At the ML-r²SCAN level, a (100) slab of Mg2GeN2 [Cmce] shows a surface formation energy of 0.96 J/m^2.

According to ML-r²SCAN, a (331) slab of SrVNi4 [F-43m] has a surface formation energy of 1.26 J/m^2.